Estimates from a network trained on simulations for possibly hypothetical materials (not simulated directly)

When a pair of Ag_Hf and Hf_Ag antisite defects in Ag$_{2}$HfSiO$_{5}$ in P2$_{1}$2$_{1}$2$_{1}$ (charge: 0) is calculated with ML-r2SCAN, the ΔE for site exchange of a nearby atom pair is 2.52 eV.
When a pair of Mg_Y and Y_Mg antisite defects in Mg$_{3}$Y in Pm$\bar{3}$m (charge: 0) is calculated with ML-r2SCAN, the ΔE for site exchange of a nearby atom pair is 0.87 eV.
We ran ML-r2SCAN on Ca and Si on each other's sites in Ca5Si2N6 in C2/m (charge: 0) and found that its ΔE for site exchange of a nearby atom pair is 4.66 eV.
We ran ML-r2SCAN on La and Sn on each other's sites in LaAlSn3 in Pm-3n (charge: 0) and found that its ΔE for site exchange of a nearby atom pair is 1.40 eV.